Wherever a method is named below, the value is a machine-learned estimate of what it would give, not a calculation or measurement. Some random noise has been added.

The surrogate HSE06 value of the trap binding energy (last interstitial only, all species neutral, positive if trapped) for a vacancy with one B on neighbouring lattice sites in Si (Fd-3m) with one Cl atom in an interstitial position attached is about 4.3 eV.
The pair binding energy (energy of the isolated neutral defects minus that of the neutral pair) for a single Ag interstitial directly beside an interstitial H atom in SiGe, ordered as zinc blende (the real alloy is random), according to surrogate HSE06, is 1.00 eV.
For the neutral-interstitial binding energy for the complex formed when the O_i defect joins a complex of one vacancy and three In on adjoining lattice sites in Si (Fd-3m), the surrogate HSE06 value is about 1.74 eV.
Our surrogate HSE06 estimate of the incremental binding energy (separate cluster and interstitial minus the combined complex, all neutral) for the complex formed when Ta at an interstitial site joins the As2V complex in Ge (Fd-3m) is about 3.01 eV.
The surrogate HSE06 number for the total association energy (energy released when the vacancy and all dopants come together, all species neutral) of a vacancy whose nearest neighbours include one Zn and one Bi in silicon is 4.16 eV.
For the vacancy-centred Be3SV cluster in germanium, we find the surrogate HSE06 total association energy (energy released when the vacancy and all dopants come together, all species neutral) to be 4.27 eV.
